cubic KAlO₂ was studied in ML-r2SCAN, where its average sound velocity equals 4.56 km s⁻¹.
Within ML-r2SCAN, tetragonal ZnSi₅Sb (P4/mmm, #123) is found to have an average sound velocity of 3.49 km s⁻¹.
SrLaPS4 (I-4) was studied in ML-r2SCAN+rVV10, where its average sound velocity equals 2.43 km s⁻¹.
rhombohedral TiGdO₂ (R3̄m, #166) was studied in ML-r2SCAN, where its average sound velocity equals 3.60 km s⁻¹.
Within ML-r2SCAN, tetragonal Cd₂LaAgF₈ (I4/mmm, #139) is found to have an average sound velocity of 2.36 km s⁻¹.
tetragonal BaSeO₄ (I4₁/a, #88) was studied in ML-r2SCAN, where its average sound velocity equals 2.44 km s⁻¹.
Within ML-r2SCAN, rhombohedral AlGeH₃CO₃ (R3̄, #148) is found to have an average sound velocity of 2.66 km s⁻¹.
tetragonal BaAl₃Ge (I4mm, #107) was studied in ML-r2SCAN, where its average sound velocity equals 3.05 km s⁻¹.
monoclinic Co₃Pt₄Pd₂ (C2, #5) was studied in ML-r2SCAN, where its average sound velocity equals 2.51 km s⁻¹.
Within ML-r2SCAN, TbTm2Al10Mo4 (P3m1) is found to have an average sound velocity of 3.98 km s⁻¹.
orthorhombic V₁₂NiSi₃ (Pmmm, #47) was studied in ML-r2SCAN, where its average sound velocity equals 4.49 km s⁻¹.
Within ML-r2SCAN, tetragonal Zn₅Cu₃Ag₂Au₅ (I4, #79) is found to have an average sound velocity of 1.70 km s⁻¹.
orthorhombic SrCa₂RuO₅ (Immm, #71) was studied in ML-r2SCAN, where its average sound velocity equals 4.17 km s⁻¹.
Within ML-r2SCAN, hexagonal ScPd₁₅ (P6̄m2, #187) is found to have an average sound velocity of 2.37 km s⁻¹.
orthorhombic FeRu₂Ni₉ (Pna2₁, #33) was studied in ML-r2SCAN, where its average sound velocity equals 3.58 km s⁻¹.
YAu2Ge2 (I4/mmm) was studied in ML-r2SCAN, where its average sound velocity equals 1.76 km s⁻¹.